This document contains no calculations or measurements, only machine-learned estimates of what each named method would give. Some random noise has been added.

The predicted neutral-pair binding energy for the 1NN complex of Na substituting for Ge with the Pd_Si substitutional defect in SiGe (F-43m), using estimated HSE06, is 2.0 eV.
For Te occupying one Si site placed at the La5Si3-on-Si(001) interface (remark: an idealized interface), estimated r2SCAN gives the dopant segregation energy as -2.9 eV.
The defect binding energy (pair and separate parts all uncharged, positive means bound) that estimated HSE06 assigns to the first-neighbour pair formed by the Hf_Ga substitutional defect and the Mn interstitial in zinc-blende GaSb is 1.37 eV.
For the 1NN complex of one B atom in place of a host Si atom with a single S interstitial in SiGe, ordered as zinc blende (the real alloy is random), the estimated HSE06 binding energy (cost of moving the two defects far apart, all species neutral) is 1.0 eV.
Based on estimated r2SCAN, the interfacial segregation energy for an interstitial Pt atom at the Si(110) face beneath a layer of BaGe6 (remark: an idealized interface) is estimated at -1.5 eV.
Turning to Tl(0001) deposited over 0.56 ML of O on MoSi2(101) (molybdenum disilicide structure) (remark: this method has passed no lab check, and failed one on pairs that react), the estimated r2SCAN+rVV10 relaxed adhesion energy (work per area to split the interface, minimized over which surface keeps the impurity) amounts to 1.22 J/m2.
If you need the relaxed work of separation for an interface holding B at an areal density of 12.9 nm^-2 between Al(001) and SrVO3(110) (cubic perovskite structure) (remark: this method has passed no lab check, and failed one on pairs that react), estimated r2SCAN+rVV10 gives 1.2 J/m2.
In the case of an interstitial Al atom bound to a vacant site bordered by two In in substitutional positions in Si, the sequential binding energy (energy with which the preformed neutral cluster holds one further neutral interstitial) from estimated HSE06 is 3.4 eV.
Here the relaxed adhesion energy (work per area to split the interface, minimized over which surface keeps the impurity) for Sr-ended SrHfO3(010) (orthorhombic perovskite structure) covered first with Zr at an areal density of 3.0 nm^-2 and then with Mo(110) (remark: not checked against measurements) is given by estimated r2SCAN as about 1.16 J/m².
For the pair binding energy of a single Sc atom replacing N and one H atom in an interstitial position on neighbouring sites in Si2N2O (remark: all defects neutral), estimated HSE06 yields 3.8 eV.
Next is one Ti atom in place of a host Ge atom in the first coordination shell of the Ge vacancy in GeO2 (P42/mnm), where estimated HSE06 puts the neutral-pair binding energy (positive when the pair is more stable than its separate neutral parts) at 0.40 eV.
Entry for a defect pair in germanium with Co on the Ge sublattice next to interstitial Ti: estimated HSE06 pairing energy (isolated neutral defects minus neutral pair, positive if bound) = 2.9 eV.
The estimated r2SCAN+rVV10 functional places the relaxed separation work (lower of the values for leaving the impurity on the film or on the substrate) for Ir(111) deposited over 0.80 ML of Cl on rock salt-type KCl(001) (remark: this method failed a lab check: a work of adhesion's change between two substrates) at 0.42 J/m2.
What does estimated r2SCAN give for the bulk-to-interface segregation energy of a single vanadium interstitial at the Mo3Ge/SiGe(110) interface (remark: an idealized interface)? -2.5 eV.
